{"compound": "Y4Tl4AsP7Se24", "space_group": "P-1", "method": "ML-r2SCAN+rVV10", "electron effective mass [m₀]": 1.8}
{"compound": "Sc4P3N", "space_group": "Amm2", "system": "(124) surface", "method": "ML-r2SCAN+rVV10", "surface energy [J m-2]": 1.1}
{"compound": "RhNbO4", "space_group": "I41md", "method": "ML-DFT-r2SCAN", "remark": "without LO-TO splitting", "maximum zone-center phonon frequency (no LO-TO splitting) [cm-1]": 817}
{"compound": "In2AlP3", "space_group": "P3m1", "system": "neutral Al vacancy defect, Al-rich", "method": "ML-r2SCAN+rVV10", "defect formation enthalpy ΔH_f [eV]": 5.1}